1. Rb2Se(110) (Fm-3m) on MgCN2(11-20) (R-3m): ML-r²SCAN+rVV10 dipole potential step across the interface -0.75 eV
2. Ru(0001) (P63/mmc) on Y2Si2O7(110) (C2/m): ML-r²SCAN+rVV10 dipole potential step across the interface 1.55 eV
3. Cu3Al(100) (Pmmn) on Cs2SnCl6(111) (Fm-3m): ML-r²SCAN+rVV10 dipole potential step across the interface 0.69 eV
4. AuI(001) (P42/ncm) on WS2(0001) (P63/mmc): ML-r²SCAN+rVV10 dipole potential step across the interface -0.08 eV
5. TiAl3(001) (I4/mmm) on CdS(10-10) (P63mc): ML-r²SCAN+rVV10 dipole potential step across the interface -0.37 eV
6. ZrSiSe(001) (P4/nmm) on GaSe(0001) (P63/mmc): ML-r²SCAN+rVV10 dipole potential step across the interface 0.08 eV
7. LaB6(111) (Pm-3m) on Sb2S3(100) (Pnma): ML-r²SCAN+rVV10 dipole potential step across the interface -0.35 eV
8. Fm-3m YN(100) on P-6m2 InSe(0001): ML-r²SCAN+rVV10 dipole potential step across the interface -0.85 eV
9. Pm-3m YPt3(111) on Fm-3m CaSe(100): ML-r²SCAN+rVV10 dipole potential step across the interface 1.20 eV
10. GaN(11-20) (P63mc) on Ba3TiS5(001) (I4/mcm): ML-r²SCAN+rVV10 dipole potential step across the interface 0.81 eV
11. HfSe2(0001) (P-3m1) on ZrS3(001) (P21/m): ML-r²SCAN+rVV10 dipole potential step across the interface 0.06 eV
12. CaSe(100) (Fm-3m) on AgInTe2(001) (I-42d): ML-r²SCAN+rVV10 dipole potential step across the interface -1.04 eV
13. HfW2(110) (Fd-3m) on CdP2(100) (Pna21), coincidence cell 2: ML-r²SCAN+rVV10 dipole potential step across the interface 0.24 eV
14. Ca3AsN(001) (Pnma) on In2O3(100) (Ia-3): ML-r²SCAN+rVV10 dipole potential step across the interface -2.10 eV
15. Pm-3m TlBr(110) on Pm-3m SrTiO3(100): ML-r²SCAN+rVV10 dipole potential step across the interface 0.16 eV
16. GdAlO3(001) (Pnma) on MgSnF6(01-12) (R-3): ML-r²SCAN+rVV10 dipole potential step across the interface -1.20 eV